* silver bismuth zirconium sulfide AgBiZrS4 (Imma, #74), S-on-Ag antisite (S_Ag): ML-r2SCAN with HSE06 band edges (remark: further charges may be stable) transition level above valence band (0/-1) 0.64 eV
* titanium niobium selenide Ti3NbSe8 (R-3m, #166): ML-r2SCAN+rVV10 formation energy -1.21 eV/atom
* In6Sb3AsP2 (C2): ML-r2SCAN+rVV10 (remark: without LO-TO splitting) highest zone-center phonon frequency 306 cm-1
* PbSiO3 (Pm-3m): ML-DFT-r2SCAN formation energy -1.93 eV/atom
* Tl2B4O9 (C2, #5): ML-r2SCANh electronic permittivity 3.79
* Ag(111) on MgB-ended MgB2(10−14) (aluminium diboride structure): ML-r2SCAN+rVV10 (remark: this method failed a lab check) work of separation 1.87 J/m²
* amorphous Sc67Ca33 oxynitride with 7% N: ML-DFT-r2SCAN (remark: a learned potential made the glass) static dielectric constant 18.2
* CuZn(110) on TiO2(001) (anatase structure): ML-r2SCAN+rVV10 (remark: this method failed a lab check) work of separation 0.90 J/m²